Learned estimates of DFT results for real and hypothetical materials (not calculations).

* orthorhombic LiB₃O₅(100) with a hexagonal MgTe(101̄0) overlayer: ML-r2SCAN+rVV10 shortest interfacial contact distance 2.0 Å
* Pm-3m HoRh(110) on Pmn21 Ag3PSe4(010): ML-r2SCAN+rVV10 shortest interfacial contact distance 2.5 Å
* tetragonal ZnP₂(001) with a β-BaB₂O₄(112̄0) overlayer: ML-r2SCAN+rVV10 shortest interfacial contact distance 2.0 Å
* F-43m CdS(110) on Cmcm ZrTe5(010): ML-r2SCAN+rVV10 shortest interfacial contact distance 3.3 Å
* tetragonal Ta₄N₅(001) with a body-centered tetragonal In(101) overlayer: ML-r2SCAN+rVV10 shortest interfacial contact distance 2.6 Å
* tetragonal HgCdTe₂(001) [zincblende (100)] with a cubic ScN(100) overlayer: ML-r2SCAN+rVV10 shortest interfacial contact distance 2.4 Å
* rhombohedral Sr₂NBr(0001) with a trigonal SrZn₂P₂(0001) overlayer: ML-r2SCAN+rVV10 shortest interfacial contact distance 2.6 Å
* C2221 Y3TaO7(110) on Immm CsS(011): ML-r2SCAN+rVV10 shortest interfacial contact distance 2.7 Å
* orthorhombic Sr₃GeO(100) with a cubic LaTe(100) overlayer: ML-r2SCAN+rVV10 shortest interfacial contact distance 3.0 Å
* orthorhombic AlGaN₂(010) [wurtzite (10-10)] with a monoclinic Cu₂SiS₃(010) overlayer: ML-r2SCAN+rVV10 shortest interfacial contact distance 1.8 Å
* hexagonal CdS(112̄0) with an orthorhombic SrBi₂Ta₂O₉(100) overlayer: ML-r2SCAN+rVV10 shortest interfacial contact distance 2.3 Å
* Cm InGa3N4(010) [wurtzite (11-20)] on Cmcm Al2TiO5(010): ML-r2SCAN+rVV10 shortest interfacial contact distance 1.8 Å